Formula  Space group  Theory  Permittivity at 633 nm (ε2)
hexagonal Zn3AuPdRhSc3  P-6, no. 174  ML-DFT (r2SCAN)  16
Y6Co2Hg  Immm  ML-DFT (r2SCAN)  20
Hf8Nb3VAs4  P4/mmm  ML-DFT (r2SCAN)  22
orthorhombic Al3Zn2Ti3  Cmcm, no. 63  ML-DFT (r2SCAN)  18